Estimates, from a fitted model

For each compound: ML-estimated bulk modulus B [GPa]; ML-estimated volume per atom [Å³]
TiNbAlSn = 127 17.79
K0.1002Na0.9018Al1.024Si1.979O6 (space group C2/c) = 135 10.15
NiBr = 26.5 20.6
TiW2O8 = 79 16.56
La1.6Sm0.4O3 = 124 16.94
CeSiIn5 = 62 24.6
Ge0.09Sn0.91Te = 37.5 31.3
Cu0.32Bi2Se2.98S0.02 = 41.8 27.8
NbNS = 154 14.44
K2MgI4 = 13.7 40.4
Mn0.8Fe0.2O (space group Fm-3m) = 147 10.90
TeAg4FO4 (space group P21/c) = 66 14.34
Lu0.1Ne0.9 (space group Fm-3m) = 3.65 19.55
Co0.06Ni0.94Pd = 185 12.99
Rb2VBrO6 = 21.5 17.53
Cr2CuC (space group P63/mmc) = 179 10.63
Ti0.97Li0.03H1.5 = 126 8.26
CaSeGe = 50 24.0
Ru3Al = 247 13.73
Ca3Sb3Al = 41.2 29.6
Ir0.53Ru0.47 (space group P63/mmc) = 332 13.79
LaAsPdSeS5 = 37.5 23.2
ZnNi2Ge = 155 12.00
Ta2W2O11 (space group R-3m) = 52 15.74
TeMnGe3 = 48.0 21.5
Gd0.99La0.01H3 = 79 10.14
SbIO4 = 48.1 15.42
Zr0.43Rh2Sn2.57 = 135 18.62
ZrMn = 112 17.19
GaAg4SbS6 = 47.6 22.7
NaBH8N4 = 20.9 9.12
Y2Ge4CN6 = 113 13.84